| Compound | Space group | Functional | Result |
|---|---|---|---|
| Lu2Bi9PO19 | P-1 | ML-HSE06 hybrid DFT | estimated smallest same-k valence-to-conduction gap with SOC 3.38 eV |
| Mg(0001) [P63/mmc] on Ni3B(010) [Pnma] | - | ML-r2SCAN+rVV10 | contact potential difference -0.84 eV |